Properties predicted by machine learning for possibly hypothetical materials (not simulated directly):

crystal  theory  remark  n-type barrier height [eV]
AlN (000-1) covered by YZn3  ML-r2SCAN with HSE06 band edges  this method failed a lab check  2.58
ZnTe (001) covered by LaCu2  ML-r2SCAN with HSE06 band edges  this method failed a lab check  0.63
ZnO (0001) covered by TaS2  ML-r2SCAN with HSE06 band edges  this method failed a lab check  -0.56
AlP (001) covered by CrB  ML-r2SCAN with HSE06 band edges  this method failed a lab check  0.69
Si (100) covered by BaSi6, with segregated Li  ML-r2SCAN with HSE06 band edges  this method failed a lab check  0.46
AlGaAs2 (001) covered by ScIr2  ML-r2SCAN with HSE06 band edges  this method failed a lab check  0.65
α-Ga2O3 (0001) covered by LuSi  ML-r2SCAN with HSE06 band edges  this method failed a lab check  -0.05
Mo3Ge on 4H-SiC(0001)  ML-r2SCAN with HSE06 band edges  this method failed a lab check  1.12
InAlP2 (001) covered by Ta2Ni  ML-r2SCAN with HSE06 band edges  this method failed a lab check  1.09
Si (110) covered by RhSb  ML-r2SCAN with HSE06 band edges  this method failed a lab check  0.62
N-terminated diamond (110) covered by ZrGe2  ML-r2SCAN with HSE06 band edges  this method failed a lab check  2.70
Si (100) covered by ScGa, with segregated Sn  ML-r2SCAN with HSE06 band edges  this method failed a lab check  0.18